Estimates for ideal, clean interfaces

Ti$_5$Si$_3$ (10$\bar{1}$1)/CaCd$_2$P$_2$ (0001) junction by ML-predicted r2SCAN+rVV10 (remark: this method failed a lab check: work of separation) → work of separation 2.12 J/m²
Ta$_2$N (0001)/bcc W (110) junction by ML-predicted r2SCAN+rVV10 → work of separation 6.66 J/m²
WSi$_2$ (110)/Y$_2$BiO$_2$ (103) junction by ML-predicted r2SCAN+rVV10 → work of separation 1.71 J/m²
PtO$_2$ (110)/LiH (100) junction by ML-predicted r2SCAN+rVV10 → work of separation 2.19 J/m²
KI (110)/Sr$_3$SiO (100) junction by ML-predicted r2SCAN+rVV10 → work of separation 0.55 J/m²
WN (10$\bar{1}$0)/Sb (0001) junction by ML-predicted r2SCAN+rVV10 → work of separation 0.47 J/m²
Bi$_2$In$_4$S$_9$ (100)/ThOS (001) junction by ML-predicted r2SCAN+rVV10 → work of separation 0.49 J/m²
PdHg (101)/Ti$_5$Te$_4$ (100) junction by ML-predicted r2SCAN+rVV10 → work of separation 0.79 J/m²